{"compound": "amorphous Ga32P17Se51", "method": "ML-r2SCAN with HSE06's shift", "remark": "a learned potential made the glass; this method failed a lab check", "predicted optical band gap Eg from the Tauc plot [eV]": 1.8}
{"compound": "a-Nb₄₆S₁₃Zr₄₁", "method": "ML-r2SCAN with HSE06's shift", "remark": "a learned potential made the glass; this method failed a lab check", "predicted optical band gap Eg from the Tauc plot [eV]": 2.8}
{"compound": "amorphous Ti59Hf20Zr21 oxide", "method": "ML-r2SCAN with HSE06's shift", "remark": "a learned potential made the glass; this method failed a lab check", "predicted optical band gap Eg from the Tauc plot [eV]": 4.2}
{"compound": "amorphous Si45Al45La10 oxynitride with 33% N", "method": "ML-r2SCAN with HSE06's shift", "remark": "a learned potential made the glass; this method failed a lab check", "predicted optical band gap Eg from the Tauc plot [eV]": 5.2}
{"compound": "a-Si₀.₅₂Sc₀.₃₂B₀.₁₆OxNy (N/(N+O) = 0.3)", "method": "ML-r2SCAN with HSE06's shift", "remark": "a learned potential made the glass; this method failed a lab check", "predicted optical band gap Eg from the Tauc plot [eV]": 4.7}
{"compound": "amorphous Ga63Si37 oxide", "method": "ML-r2SCAN with HSE06's shift", "remark": "a learned potential made the glass; this method failed a lab check", "predicted optical band gap Eg from the Tauc plot [eV]": 4.2}
{"compound": "a-Ge₄₁Sb₂₀Se₃₉", "method": "ML-r2SCAN with HSE06's shift", "remark": "a learned potential made the glass; this method failed a lab check", "predicted optical band gap Eg from the Tauc plot [eV]": 0.5}
{"compound": "a-B₂O₃-P₂O₅ (42 mol% P₂O₅, balance B₂O₃)", "method": "ML-r2SCAN with HSE06's shift", "remark": "a learned potential made the glass; this method failed a lab check", "predicted optical band gap Eg from the Tauc plot [eV]": 7.6}
{"compound": "a-In₁₂Sb₃₃Se₅₅", "method": "ML-r2SCAN with HSE06's shift", "remark": "a learned potential made the glass; this method failed a lab check", "predicted optical band gap Eg from the Tauc plot [eV]": 1.2}
{"compound": "a-SiO₂-BaO-TiO₂ (31 mol% BaO and 15 mol% TiO₂, balance SiO₂)", "method": "ML-r2SCAN with HSE06's shift", "remark": "a learned potential made the glass; this method failed a lab check", "predicted optical band gap Eg from the Tauc plot [eV]": 4.6}
{"compound": "amorphous Ga17Ge9S42Te32", "method": "ML-r2SCAN with HSE06's shift", "remark": "a learned potential made the glass; this method failed a lab check", "predicted optical band gap Eg from the Tauc plot [eV]": 0.9}
{"compound": "a-Si₀.₆Te₀.₄O₂", "method": "ML-r2SCAN with HSE06's shift", "remark": "a learned potential made the glass; this method failed a lab check", "predicted optical band gap Eg from the Tauc plot [eV]": 3.9}
{"compound": "a-Ti₀.₃₉Zr₀.₃₃Hf₀.₂₈O₂", "method": "ML-r2SCAN with HSE06's shift", "remark": "a learned potential made the glass; this method failed a lab check", "predicted optical band gap Eg from the Tauc plot [eV]": 4.3}
{"compound": "a-GeO₂-Al₂O₃ (33.3 mol% Al₂O₃, balance GeO₂)", "method": "ML-r2SCAN with HSE06's shift", "remark": "a learned potential made the glass; this method failed a lab check", "predicted optical band gap Eg from the Tauc plot [eV]": 4.5}
{"compound": "amorphous Ge41Sn11Te48", "method": "ML-r2SCAN with HSE06's shift", "remark": "a learned potential made the glass; this method failed a lab check", "predicted optical band gap Eg from the Tauc plot [eV]": 0.3}
{"compound": "amorphous Al61Zr28Si11 oxynitride with 50% N", "method": "ML-r2SCAN with HSE06's shift", "remark": "a learned potential made the glass; this method failed a lab check", "predicted optical band gap Eg from the Tauc plot [eV]": 3.7}
{"compound": "amorphous Hf8In8Te40As44", "method": "ML-r2SCAN with HSE06's shift", "remark": "a learned potential made the glass; this method failed a lab check", "predicted optical band gap Eg from the Tauc plot [eV]": 0.8}
{"compound": "a-Ga₂₇Ge₁₅Sb₁₄Te₄₄", "method": "ML-r2SCAN with HSE06's shift", "remark": "a learned potential made the glass; this method failed a lab check", "predicted optical band gap Eg from the Tauc plot [eV]": 0.7}
{"compound": "amorphous Te86W8Nb6 oxide", "method": "ML-r2SCAN with HSE06's shift", "remark": "a learned potential made the glass; this method failed a lab check", "predicted optical band gap Eg from the Tauc plot [eV]": 3.5}
{"compound": "amorphous La50Nb28Ge22 oxide", "method": "ML-r2SCAN with HSE06's shift", "remark": "a learned potential made the glass; this method failed a lab check", "predicted optical band gap Eg from the Tauc plot [eV]": 4.8}
{"compound": "a-Si₀.₈₂Y₀.₁₈O₁.₉₁", "method": "ML-r2SCAN with HSE06's shift", "remark": "a learned potential made the glass; this method failed a lab check", "predicted optical band gap Eg from the Tauc plot [eV]": 6.7}
{"compound": "a-HfO₂-Ta₂O₅-SiO₂ (23.5 mol% SiO₂ and 17.6 mol% Ta₂O₅, balance HfO₂)", "method": "ML-r2SCAN with HSE06's shift", "remark": "a learned potential made the glass; this method failed a lab check", "predicted optical band gap Eg from the Tauc plot [eV]": 5.1}
{"compound": "amorphous Al35Te36S29", "method": "ML-r2SCAN with HSE06's shift", "remark": "a learned potential made the glass; this method failed a lab check", "predicted optical band gap Eg from the Tauc plot [eV]": 1.6}
{"compound": "a-Si₀.₅₆Nb₀.₃₂La₀.₁₂OxNy (N/(N+O) = 0.14)", "method": "ML-r2SCAN with HSE06's shift", "remark": "a learned potential made the glass; this method failed a lab check", "predicted optical band gap Eg from the Tauc plot [eV]": 4.0}